Surrogate-model predictions

Crystal; Method; Remark; Work of separation [J/m²]
Sn (100)/ZrSi (111) (FeB type) stack; ML-estimated r2SCAN+rVV10; this method has passed no lab check, and failed one on pairs that react; 1.64
Ti2AlC (0001) (P6_3/mmc) deposited on Pt2B (0001) (P6_3/mmc); ML-estimated r2SCAN+rVV10; -; 6.14
Pm-3n V3Ge(110) on P4mm PbTiO3(100); ML-estimated r2SCAN+rVV10; this method failed a lab check: work of separation; 3.28
AlNbO4 (110) (C2/m) deposited on InAs (110) (F-43m); ML-estimated r2SCAN+rVV10; -; 0.56
W2B (001) (I4/mcm) deposited on NdPt2 (110) (Fd-3m); ML-estimated r2SCAN+rVV10; -; 4.34
YSi (010) (Cmcm) deposited on WSi2 (101) (I4/mmm); ML-estimated r2SCAN+rVV10; -; 2.79
Ta2Ni (110) (I4/mcm) deposited on MgSiAs2 (001) (I-42d); ML-estimated r2SCAN+rVV10; this method failed a lab check: work of separation; 3.32
MoSe2 (0001) (P6_3/mmc) deposited on ZrSe2 (0001) (P-3m1); ML-estimated r2SCAN+rVV10; -; 0.3
Pm-3m YAg(111) on Cmcm YGe(010); ML-estimated r2SCAN+rVV10; -; 2.12
Yb (111) (Fm-3m) deposited on ScNi2 (100) (Fd-3m); ML-estimated r2SCAN+rVV10; -; 2.54
Im-3m Fe(110) on P6222 TaGe2(10-11); ML-estimated r2SCAN+rVV10; -; 3.53
LaRu2 (111) (Fd-3m) deposited on LaCd (111) (Pm-3m); ML-estimated r2SCAN+rVV10; -; 2.96
Fm-3m Na2Te(110) on Pmc21 AlGaN2(100) [wurtzite (11-20)]; ML-estimated r2SCAN+rVV10; -; 0.49
PtIn2 (111) (Fm-3m) deposited on Po (100) (Pm-3m); ML-estimated r2SCAN+rVV10; -; 0.99
V3B2 (100) (P4/mbm) deposited on PdCoO2 (01-12) (R-3m); ML-estimated r2SCAN+rVV10; -; 3.83
Ga (001) (Cmce) deposited on GaSb (111)A (F-43m); ML-estimated r2SCAN+rVV10; this method failed a lab check: work of separation; 1.08
Mo3Si (100) (Pm-3n) deposited on YAg (110) (Pm-3m); ML-estimated r2SCAN+rVV10; -; 2.98
Sb2Te3 (0001) (R-3m) deposited on Cs2SnCl6 (111) (Fm-3m); ML-estimated r2SCAN+rVV10; -; 0.23
Cr (110)/MoB2 (01−12) (rhombohedral MoB2 type) stack; ML-estimated r2SCAN+rVV10; this method has passed no lab check, and failed one on pairs that react; 4.1
BaCu2O2 (001) (I4_1/amd) deposited on Ba2ZrS4 (001) (I4/mmm); ML-estimated r2SCAN+rVV10; -; 1.07
LaSb (100) (Fm-3m) deposited on Tc (0001) (P6_3/mmc); ML-estimated r2SCAN+rVV10; -; 2.35
TaNi2 (112) (I4/mmm) deposited on BiTi8O7 (010) (Cmmm); ML-estimated r2SCAN+rVV10; -; 2.78
CrB4 (001) (Pnnm) deposited on Ge4As2Te7 (0001) (R-3m); ML-estimated r2SCAN+rVV10; this method failed a lab check: work of separation; 1.22
HfB2 (0001) (P6/mmm) deposited on PaAs2 (001) (P4/nmm); ML-estimated r2SCAN+rVV10; -; 3.35
K2S (110) (Fm-3m) deposited on Cu3NbS4 (100) (P-43m); ML-estimated r2SCAN+rVV10; -; 0.95
P63/mmc TiSe(10-10) on Pnma BaCl2(100); ML-estimated r2SCAN+rVV10; this method failed a lab check: work of separation; 0.62
LaTe (100) (Fm-3m) deposited on La (111) (Fm-3m); ML-estimated r2SCAN+rVV10; -; 1.21
SrTa2O6 (100) (Pnma) deposited on BiO2 (100) (C2/c); ML-estimated r2SCAN+rVV10; -; 0.83
PtIn2 (111) (Fm-3m) deposited on PtCoO2 (0001) (R-3m); ML-estimated r2SCAN+rVV10; -; 3.68
Cu6Sn5 (100) (C2/c) deposited on CuAu3 (100) (Pm-3m); ML-estimated r2SCAN+rVV10; -; 2.37
Ta2Ni (211) (I4/mcm) deposited on Ag (111) (Fm-3m); ML-estimated r2SCAN+rVV10; -; 3.09
Ir (001)/Sr-terminated SrHfO3 (010) (orthorhombic perovskite type) stack; ML-estimated r2SCAN+rVV10; this method failed a lab check: a work of adhesion's change between two substrates; 1.32